At the ML-r2SCAN level, Cr3SiN (C2221) shows a plasma frequency of 1.72 eV.
At the ML-r2SCAN level, Ni<sub>2</sub>CuMg (I4/mmm, no. 139) shows a plasma frequency of 5.44 eV.
At the ML-r2SCAN level, Ba2In3 (P321) shows a plasma frequency of 1.86 eV.
According to ML-r2SCAN, HfZrP<sub>2</sub> (P6<sub>3</sub>mc, no. 186) has a plasma frequency of 3.17 eV.